{"formula": "C2/m As2Te3(001) on P-3m1 MgBe2N2(0001)", "xc": "ML-r2SCAN+rVV10", "remark": "this method failed a lab check", "ideal work of separation [J m-2]": 0.33}
{"formula": "Cmcm DyCl3(010) on I4mm Pb2ZrTiO6(110) [perovskite (100)]", "xc": "ML-r2SCAN+rVV10", "remark": "this method failed a lab check", "ideal work of separation [J m-2]": 0.34}
{"formula": "MoC(10-10) (P-6m2)/Ta2O5(100) (C2/c)", "xc": "ML-r2SCAN+rVV10", "remark": "this method failed a lab check", "ideal work of separation [J m-2]": 1.28}
{"formula": "SrZnF4(001) (I41/a)/SrCO3(101) (Pnma)", "xc": "ML-r2SCAN+rVV10", "remark": "this method failed a lab check", "ideal work of separation [J m-2]": 0.76}